Estimated by a model fitted to DFT

estimated HSE06 predicts that the Fe-P pair (Feᵢ–P_Si) in Si (remark: shallow levels aren't counted) has a charge-state transition level (+1/+2) referenced to the VBM of 0.28 eV.

ML-predicted r²SCAN predicts that migration of the Ta interstitial in ordered ferroelectric HfZrO₄ (q=+2) has a migration barrier of 2.32 eV.

ML-HSE06 gives the Re-Al pair (Re_Hf–Al_Hf) in polar orthorhombic HfO₂ in No. 29 an E_bind (positive if bound) for (Al_Hf–Re_Hf)′′′′′ from Al_Hf′ + Re_Hf′′′′ of -0.29 eV.

ML-estimated r²SCAN gives migration of the Pt interstitial in α-quartz SiO₂ (q=+1) a migration barrier of 0.58 eV.

surrogate HSE06 predicts that the Mg-Br pair (Mg_C–Br_C) in cubic diamond (C) has an E_bind (positive if bound) for neutral defects of 6.61 eV.

ML-predicted HSE06 gives the Ge-Au pair (Ge_Si–Au_Si) in 4H-SiC an E_bind (positive if bound) for (Au_Si–Ge_Si)′′ from Au_Si′′ + Ge_Si× of -0.04 eV.

ML-r²SCAN predicts that vacancy-mediated Zn diffusion on the Ga sublattice in GaN (q=-3) has a migration barrier of 2.17 eV.

ML-estimated HSE06 gives the Cu-Sc pair (Cuᵢ–Sc_Zn) in ZnO (remark: shallow levels aren't counted) a charge-state transition level (+2/+3) referenced to the VBM of 0.35 eV.

ML-predicted HSE06 predicts that the Ge-Cd pair (Ge_Ga–Cd_Ga) in beta-Ga₂O₃ in No. 12 (remark: shallow levels aren't counted) has a charge-state transition level (0/+1) under the CBM of 3.59 eV.

surrogate r²SCAN predicts that Sb migration by the interstitial mechanism in Ge in Fd-3m (diamond-cubic, charge +2) has a migration barrier of 1.19 eV.

ML-estimated HSE06 predicts that Br on O's site next to Y on La's site in hexagonal La2O3 in P-3m1 has an E_bind (positive if bound) for (Br_O–Y_La)••• from Br_O••• + Y_La× of 0.43 eV.

ML-predicted HSE06 gives Nb migration by the interstitial mechanism in Al2O3 in C2/m (θ-phase, charge +4) a migration barrier of 1.73 eV.